Properties predicted by machine learning for possibly hypothetical materials (not first-principles results)

K3CsScO4 (P3, #143) by ML-DFT-r2SCAN → estimated Eg (direct) 1.1 eV
CaSc2F8 (C2/m), at 300 K by ML-DFT-r2SCAN → lattice thermal conductivity along the c axis 3.4 W/(m K)